# Predictions of a model fitted to DFT

We ran ML-DFT-HSE06 on Ge$_{2}$H$_{2}$O$_{3}$ (P$\bar{4}$2$_{1}$c, No. 114) and found that its predicted band gap is 6.02 eV.
When SrY$_{2}$MnN$_{4}$ (Cmcm, No. 63) is calculated with ML-DFT-HSE06, the predicted band gap is 0.05 eV.
We ran ML-DFT-HSE06 on YRhO3 (Fd-3m) and found that its predicted band gap is 2.85 eV.
We ran ML-DFT-HSE06 on Fe3Si2AsHO11 (Cm) and found that its predicted band gap is 2.89 eV.
We ran ML-DFT-HSE06 on CuHgGaTe3 (Cm) and found that its predicted band gap is 0.62 eV.
When Gd18ZnNi3I38 (P-1) is calculated with ML-DFT-HSE06, the predicted band gap is 0.81 eV.
When KRbCdI$_{2}$Cl$_{2}$ (P2$_{1}$, No. 4) is calculated with ML-DFT-HSE06, the predicted band gap is 4.19 eV.
We ran ML-GW (G0W0 from r2SCAN) on Sn$_{2}$TiO$_{6}$ (P4$_{2}$/mnm, No. 136) and found that its predicted band gap is 3.95 eV.